ML estimates for real and hypothetical materials (not first-principles results):

- Y2Au4Al3As (space group R-3m): ML-DFT-r2SCAN predicted bandgap energy 0.00 eV
- HfCoPtSn (space group F-43m): ML-DFT-r2SCAN predicted bandgap energy 0.00 eV
- WPt$_3$Sm$_4$ (space group Pmm2, No. 25): ML-DFT-r2SCAN (remark: 4f levels left out) predicted bandgap energy 0.00 eV
- Zn$_2$MgSr$_2$Te$_4$O (space group P$\bar{1}$, No. 2): ML-r2SCAN+rVV10 predicted bandgap energy 2.09 eV